{"compound": "Y6Pd2W", "space_group": "Immm", "method": "ML-r2SCAN", "λ × ρ_0 [×10⁻¹⁶ Ω m²]": 35.2}
{"compound": "ordered In0.875Al0.125Sb", "space_group": "F-43m", "system": "substitutional Sn impurity at the In site, in the growth regime where the defect forms most readily", "method": "ML-r2SCAN+rVV10 with HSE06 band edges", "remark": "further charges may be stable", "defect formation energy ΔH_D,q (q = -1, E_F = E_V) [eV]": 1.84}
{"compound": "TaPt12CuZn2", "space_group": "I4/mmm", "method": "ML-r2SCAN", "maximum atomic magnetic moment μ_max [μ_B]": 0.197}
{"compound": "LaBa2CuSn", "space_group": "I4mm", "method": "ML-r2SCAN", "remark": "probably metallic, and in good metals electrons carry most of the heat", "amorphous limit of the lattice thermal conductivity [W/m·K]": 0.311}